However they are worded, all statements below give machine-learned estimates of the named method's results, not calculations or measurements. Some random noise has been added.

Density functional theory with surrogate r²SCAN puts the relaxed work of separation for the Ag(111)-on-TiSi2(001) (C49 structure) interface carrying B at a coverage of 0.47 ML (remark: not checked against measurements) at about 1.5 J/m².
According to surrogate r²SCAN, the interfacial work of separation for Au(111) on OsO2(110) (rutile type) with 2.1 H atoms per square nanometre where the two meet (remark: not checked against measurements) equals 0.50 J/m².
If surrogate r2SCAN+rVV10 is used for Sn(100)/ZrSiO4(101) (zircon type) with 1.10 ML of F between film and substrate (remark: this method failed a lab check: a work of adhesion's change between two substrates), the resulting relaxed film-substrate work of separation is about 1.6 J/m².
Surrogate r²SCAN | Y2SiO5(001) (X2 oxyorthosilicate type) coated with Cr(110), with 1.1e15 Mg atoms per square centimetre at the boundary (remark: not checked against measurements) | work of adhesion (energy per area to part the interface into relaxed surfaces, leaving the impurity where the energy is lower) | 0.8 J/m²
[surrogate r2SCAN+rVV10] The relaxed work of separation for an overlayer of Ni(001) on Ga2O3(010) (β-gallia structure) with an amount of F equivalent to 0.86 ML at the buried interface (remark: this method failed a lab check: a work of adhesion's change between two substrates) is 0.55 J/m².
This section concerns the Ag(111)/TaN-ended Ta2N(-12-11) (ε-Fe2N type) boundary decorated with 10.8 H atoms per square nanometre (remark: this method has passed no lab check, and failed one on pairs that react), whose impurity-modified work of separation in surrogate r2SCAN+rVV10 is 1.3 J/m².
With surrogate r²SCAN, the work of separation after relaxation for Ru(0001) bonded to B-ended ZrB2(0001) (aluminium diboride type) with 7.7e14 atoms/cm² of N in between (remark: not checked against measurements) is 2.21 J/m².
Method: surrogate r2SCAN+rVV10; property: work of separation after relaxation; structure: the interface between Sn(100) and W-ended W2B(001) (CuAl2 type) containing 2/3 ML of N (remark: this method has passed no lab check, and failed one on pairs that react); value: 1.07 J/m².
